Estimates, from a fitted model

ML-estimated enthalpy of formation [eV/atom]
AgEuF<sub>4</sub>, -3.09
HoBrO, -3.29
CoLaEr, -0.16
Ta<sub>3</sub>O<sub>2</sub>, -1.58
CeGaCo2 (Fm-3m), -0.45
SnAg<sub>2</sub>NiS<sub>4</sub>, -0.36
Zn<sub>13</sub>Sc, -0.18
Ti<sub>2</sub>C<sub>2</sub>S<sub>2</sub>, -1.02
CoHO (I4/mmm), -0.91
Bi<sub>2</sub>NiO<sub>4</sub>, -1.27
GaClO, -1.89
CeZr2O6, -3.73
CeB12, -0.37
Pt<sub>7</sub>Gd<sub>6</sub>, -1.14
GdErO4, -3.36
CsH<sub>3</sub>S<sub>2</sub>O<sub>6</sub>, -1.34